Machine-learning estimates, not calculations

The Zr–S complex (Zr(In)–S(O)) in bixbyite In2O3 (Ia-3) was studied in surrogate HSE06 (remark: shallow levels aren't counted), where its transition level above valence band (+5/+3) equals 0.56 eV. The N–F complex (N(P)–F(P)) in InP was studied in ML-predicted HSE06 (remark: shallow levels aren't counted), where its transition level above valence band (+2/+1) equals 0.85 eV. Within ML-predicted HSE06, the Li–La complex (Li(i)–La(Al)) in AlN (remark: shallow levels aren't counted) is found to have a transition level above valence band (+2/+1) of 0.16 eV. Within ML-estimated HSE06, the P–Hf complex (P(Si)–Hf(Si)) in beta-Si3N4 (remark: shallow levels aren't counted) is found to have a transition level above valence band (+1/-1) of 3.63 eV. Within surrogate HSE06, the P–Ba complex (P(Ga)–Ba(Ga)) in GaN (remark: shallow levels aren't counted) is found to have a transition level above valence band (+2/+1) of 0.37 eV. Within surrogate HSE06, the F–La complex (F(i)–La(Hf)) in monoclinic HfO2 (P21/c) (remark: shallow levels aren't counted) is found to have a transition level above valence band (+1/0) of 0.41 eV. Interstitial Be next to interstitial Be in zinc-blende ZnS (F-43m) was studied in ML-predicted HSE06 (remark: shallow levels aren't counted), where its transition level above valence band (+4/+2) equals 1.24 eV. Within ML-estimated HSE06, the vacancy–Sr complex (V(O)–Sr(Zr)) in zircon-type ZrSiO4 (remark: shallow levels aren't counted) is found to have a transition level above valence band (0/-2) of 4.15 eV. Within estimated HSE06, the K–Sc complex (K(i)–Sc(Si)) in 4H-SiC (remark: shallow levels aren't counted) is found to have a transition level above valence band (+1/0) of 0.15 eV. Within ML-estimated HSE06, Sn on Al's site next to Ti on Al's site in α-Al2O3 (R-3c) (remark: shallow levels aren't counted) is found to have a transition level above valence band (0/-1) of 5.76 eV. The Ta–F complex (Ta(Ga)–F(P)) in GaP was studied in estimated HSE06 (remark: shallow levels aren't counted), where its transition level above valence band (0/-1) equals 1.9 eV. The Li–Ge complex (Li(i)–Ge(Si)) in α-quartz SiO2 was studied in surrogate HSE06 (remark: shallow levels aren't counted), where its transition level above valence band (+1/-1) equals 5.45 eV.